Surrogate-model predictions

| formula | space group | system | functional | remark | result |
|---|---|---|---|---|---|
| monoclinic HfO2 | - | complex of lithium in an interstitial position and a tungsten-on-hafnium substitution | ML-DFT-HSE06 | shallow levels aren't counted | charge-state transition level (+1/0) referenced to the VBM 4.51 eV |
| β-Si3N4 | - | complex of a zirconium-on-silicon substitution and an yttrium-on-silicon substitution | estimated DFT-HSE06 | shallow levels aren't counted | charge-state transition level (0/-1) referenced to the VBM 0.99 eV |
| cubic GaAs | - | complex of a niobium-on-gallium substitution and a carbon-on-gallium substitution | surrogate DFT-HSE06 | shallow levels aren't counted | charge-state transition level (+2/+1) referenced to the VBM 0.42 eV |
| wurtzite BeO | P63mc | Hf on Be's site next to N on O's site | estimated DFT-HSE06 | shallow levels aren't counted | charge-state transition level (-1/-2) referenced to the VBM 9.52 eV |
| w-AlN | - | complex of a chlorine-on-nitrogen substitution and a silver-on-aluminum substitution | ML-estimated DFT-HSE06 | shallow levels aren't counted | charge-state transition level (+1/0) referenced to the VBM 1.21 eV |
| C | Fd-3m | O on C's site next to interstitial Li | ML-estimated DFT-HSE06 | shallow levels aren't counted | charge-state transition level (+1/0) referenced to the VBM 2.13 eV |
| CuAu-I ordered InGaAs2 | P-4m2 | complex of nitrogen in an interstitial position and a phosphorus-on-arsenic substitution, compositionally ordered alloy | ML-estimated DFT-HSE06 | shallow levels aren't counted | charge-state transition level (+1/0) referenced to the VBM 0.35 eV |
| bixbyite In2O3 | Ia-3 | Ge on In's site next to Se on O's site | surrogate DFT-HSE06 | shallow levels aren't counted | charge-state transition level (+7/+5) referenced to the VBM 0.24 eV |
| θ-Al2O3 | C2/m | Ga on Al's site next to N on O's site | ML-DFT-HSE06 | shallow levels aren't counted | charge-state transition level (+1/0) referenced to the VBM 1.28 eV |
| 4H-SiC | P63mc | Ba on C's site next to C on Si's site | ML-DFT-HSE06 | shallow levels aren't counted | charge-state transition level (+1/0) referenced to the VBM 1.3 eV |
| α-quartz SiO2 | P3221 | Na on Si's site next to S on O's site | ML-estimated DFT-HSE06 | shallow levels aren't counted | charge-state transition level (+2/+1) referenced to the VBM 2.11 eV |
| h-BN | P63/mmc | complex of a strontium-on-boron substitution and a silicon-on-boron substitution | surrogate DFT-HSE06 | shallow levels aren't counted | charge-state transition level (-1/-2) referenced to the VBM 4.51 eV |
| HfZrO4 | Pc | Sc on Zr's site next to a vacancy of Hf, an ordered alloy | ML-predicted DFT-HSE06 | shallow levels aren't counted | charge-state transition level (-2/-3) referenced to the VBM 1.95 eV |
| wurtzite GaN | P63mc | complex of a rhenium-on-gallium substitution and a lithium-on-gallium substitution | ML-predicted DFT-HSE06 | shallow levels aren't counted | charge-state transition level (+2/+1) referenced to the VBM 0.37 eV |
| zinc-blende SiGe | F-43m | complex of a nitrogen-on-silicon substitution and a gallium-on-silicon substitution, compositionally ordered alloy | estimated DFT-HSE06 | shallow levels aren't counted | charge-state transition level (0/-1) referenced to the VBM 0.71 eV |
| monoclinic ZrO2 | P21/c | interstitial Be next to interstitial vanadium (V, which isn't a vacancy) | ML-estimated DFT-HSE06 | shallow levels aren't counted | charge-state transition level (+5/+4) referenced to the VBM 2.06 eV |
| zinc-blende InP | F-43m | complex of an yttrium-on-indium substitution and a sodium-on-indium substitution | ML-estimated DFT-HSE06 | shallow levels aren't counted | charge-state transition level (-1/-2) referenced to the VBM 0.42 eV |
| 2H-MoS2 | - | complex of manganese in an interstitial position and beryllium in an interstitial position | ML-predicted DFT-HSE06 | shallow levels aren't counted | charge-state transition level (+3/+2) referenced to the VBM 0.05 eV |
| diamond cubic Si | Fd-3m | interstitial Cu next to interstitial Li | ML-predicted DFT-HSE06 | shallow levels aren't counted | charge-state transition level (+2/+1) referenced to the VBM 0.6 eV |
| MgO | Fm-3m | C on O's site next to Hf on Mg's site | ML-estimated DFT-HSE06 | shallow levels aren't counted | charge-state transition level (+5/+4) referenced to the VBM 0.93 eV |
| rhombohedral perovskite LaAlO3 | - | complex of a tungsten-on-lanthanum substitution and a strontium-on-aluminum substitution | surrogate DFT-HSE06 | shallow levels aren't counted | charge-state transition level (-1/-2) referenced to the VBM 4.91 eV |
| 2H-WSe2 | - | complex of a molybdenum-on-tungsten substitution and a fluorine-on-selenium substitution | surrogate DFT-HSE06 | shallow levels aren't counted | charge-state transition level (0/-1) referenced to the VBM 1.34 eV |
| tetragonal SrTiO3 | I4/mcm | complex of cobalt in an interstitial position and a lanthanum-on-strontium substitution | ML-DFT-HSE06 | shallow levels aren't counted | charge-state transition level (+4/+3) referenced to the VBM 0.94 eV |
| sinoite (Si2N2O) | - | complex of a tungsten-on-silicon substitution and a nitrogen antisite on the oxygen site | estimated DFT-HSE06 | shallow levels aren't counted | charge-state transition level (0/-1) referenced to the VBM 4.33 eV |